Estimated by a model fitted to DFT

With ML-predicted HSE06, we obtain for interstitial H next to interstitial Li in diamond-cubic Ge (Fd-3m) a Fermi-level-dependent binding energy at the conduction band's bottom of 0.92 eV.

Calculations on interstitial Be immediately neighbouring Ti at a site normally held by Al in sapphire (Al2O3) with ML-HSE06 yield a charge-conserving binding energy for Ti_Al(-1) + Be_i(0) → Ti_Al–Be_i(-1) of 0.93 eV.